These calculated values have been blurred a little, so none is exact

{"formula": "monoclinic HfO2", "case": "W_Hf-H_i pair", "xc": "approximate HSE06", "reaction energy gain for W_Hf(0) + H_i(+1) → W_Hf–H_i(+1) [eV]": 0.13}
{"formula": "monoclinic ZrO2", "sg": "P21/c", "case": "F on O's site next to Ga on Zr's site", "xc": "approximate HSE06", "fixed-charge binding energy for F_O(+1) + Ga_Zr(-1) → F_O–Ga_Zr(0) [eV]": 0.67}
{"formula": "c-Si", "case": "Ge at a site normally held by Si and S substituting for Si on neighbouring sites", "xc": "approximate HSE06", "binding energy of the +2 complex [eV]": 0.13}
{"formula": "C", "sg": "Fd-3m", "case": "Mg at a site normally held by C directly beside the C vacancy", "xc": "approximate HSE06", "binding energy when E_F lies at the valence band's top [eV]": 7.06}